Source of all values: a machine-learned model estimating the named method's output, not calculations or measurements. Some random noise has been added.

For sulfur substituting for Si sitting between the HfNi$_2$Si$_2$ film and the Si(001) surface (remark: an idealized interface), we find the surrogate r²SCAN bulk-to-interface segregation energy to be -1.21 eV.
If you need the best-site segregation energy (interface minus semiconductor interior) for an interstitial zinc atom at the Si(110) face beneath a layer of Sr$_5$Ge$_3$ (relaxed from COD 8101451) (remark: an idealized interface), surrogate r²SCAN gives -2.5 eV.
Note on a defect pair of a fluorine-for-silicon substitution and a lithium-for-germanium substitution (FSi–LiGe) in zinc-blende SiGe (ordered arrangement of the alloy atoms): binding energy of the complex (positive if bound) for neutral pair from neutral constituents with surrogate HSE is 3.4 eV.
Based on surrogate HSE, the binding energy for neutral defects (positive means attraction) for Pt on Ge's site next to interstitial Ru in zinc-blende SiGe (F-43m, an ordered alloy) is estimated at about 1.6 eV.
Note that the surrogate HSE binding energy (energy cost of separating the pair) for neutral pair from neutral constituents for F on Ge's site next to interstitial Ta in zinc-blende SiGe (F-43m, an ordered alloy) is about 2.97 eV.
The predicted relaxed separation energy per unit area for Pt(111) in contact with delafossite-type PtCoO$_2$(01$\bar{1}$2) across an interface containing titanium at a coverage of 0.40 ML (remark: not checked against measurements), using surrogate r²SCAN, is about 2.4 J m-2.
Based on surrogate HSE, the pair binding energy (> 0 is attractive) for neutral defects for a chromium–platinum defect pair (Cr_{i}–Pt_{i}) in beta-silicon nitride is estimated at 1.9 eV.
[surrogate HSE] The pairing energy for neutral defects (positive means attraction) for the complex formed by a substitutional ruthenium atom and a substitutional bromine atom (Ru_Ge–Br_Ge) in germanium is 1.6 eV.
[surrogate HSE] The complex binding energy (neutral pair from neutral constituents, isolated defects minus complex) for a ruthenium–oxygen defect pair (Ru_{Al}–O_{i}) in wurtzite aluminum nitride (P63mc) is 1.56 eV.
Surrogate HSE | the 1NN complex of oxygen on the Se sublattice with an added vanadium atom on top of the layer in monolayer MoSe$_2$ | defect-pair binding energy (all species neutral, positive for attraction) | 1.2 eV
For Ag(001) in contact with C40-type TaSi$_2$(0001) across an interface containing sulfur at a coverage of 2/3 ML (remark: this method has passed no lab check, and failed one on pairs that react), the surrogate r2SCAN+rVV10 relaxed work of separation (cost per unit area of detaching the film, with the impurity on the more favourable face) is 1.1 J m-2.
Surrogate r2SCAN+rVV10 puts the relaxed separation work for Sn(100) on fluorite-type CoSi$_2$(111) with 9.8e14 atoms/cm² of sulfur where the two meet (remark: this method has passed no lab check, and failed one on pairs that react) at about 1.2 J m-2.
Checked the surrogate HSE complex binding energy (neutral defects, positive if bound) for C on O's site next to interstitial B in wurtzite ZnO (P63mc) and got about 3.95 eV.
The surrogate HSE trapping energy (energy released when the neutral cluster binds one more neutral interstitial) for interstitial chlorine bound to the Te3V cluster in α-germanium is 2.4 eV.
Surrogate HSE predicts the E_bind (energy cost of separating the pair) for neutral pair from neutral constituents for the (F_O + Cu_i) complex in rutile germanium dioxide to be 0.1 eV.
